# Values estimated by a neural network for known or invented materials (not simulated directly)

Calculations on the (201) surface of TiAs2 in C2/m with ML-r2SCAN+rVV10 yield a surface energy per unit area of 0.93 J/m^2.
With ML-r²SCAN, we obtain for a (001) slab of calcium manganese silicide (CaMnSi) in P4/nmm a surface energy per unit area of 0.50 J/m^2.
Calculations on a (20-25) slab of FrAmPo2 in R-3m with ML-r²SCAN yield a surface energy per unit area of 0.24 J/m^2.
Calculations on a (041) slab of holmium gallium antimonide (HoGaSb) in Cmcm with ML-r²SCAN yield a surface energy per unit area of 0.79 J/m^2.
With ML-r²SCAN, we obtain for a (001) slab of sodium aluminum vanadium oxide (Na7AlV2O10) in P-1 a surface energy per unit area of 0.59 J/m^2.
Calculations on a (101) slab of hafnium tantalum tin oxide (Hf4TaSnO5) in Pm with ML-r²SCAN yield a surface energy per unit area of 1.37 J/m^2.
With ML-r²SCAN, we obtain for the (0001) surface of Ca3Ni2Pd7 in R-3m a surface energy per unit area of 1.25 J/m^2.
Calculations on the (001) surface of LaMgPd5P2 in P4/mmm with ML-r²SCAN yield a surface energy per unit area of 1.15 J/m^2.